Estimated by a model fitted to DFT

compound; space group; case; method; remark; result
theta-Al2O3; -; Li_Al-C_i complex; ML-predicted HSE06; shallow levels aren't counted; energy of the +1/0 transition above the valence band top 1.46 eV
h-BN; P63/mmc; C_B-Cr_i pair; ML-estimated HSE06; shallow levels aren't counted; transition level for +2/+1 relative to the VBM 1.53 eV
Si; -; mobile interstitial Ni, q = +1, diamond-cubic; estimated r2SCAN; -; migration enthalpy 0.19 eV
bixbyite In2O3; Ia-3; P on In's site next to interstitial Be; ML-HSE06; -; binding energy, neutral complex from neutral partners 1.29 eV